Estimates, from a fitted model

Columns: ML-estimated bulk modulus [GPa]; ML-estimated thermal conductivity [W/(cm K)]
Pt0.3Co0.7: 214 0.72
Nd6EuSi7Mg4: 69 0.0241
Fe1.05Te0.85O0.15: 34.3 0.0216
Ti2LaS: 90 0.087
As0.2Y0.8HO3: 99 0.0196
Li1.6Rb0.4O: 51 0.0321
TlHf2C: 150 0.417
TiB4: 239 0.55
In4Bi2O9: 117 0.0292
Ni7N3: 208 0.207
LaSiH3SO7: 67 0.0206
Rb2Zn(CO3)2: 39.9 0.0147
KRhO2: 127 0.076
Gd2Si4N6C: 160 0.067
Au0.14Pd0.86Te2: 62 0.142
CsTi2AlO6: 103 0.0235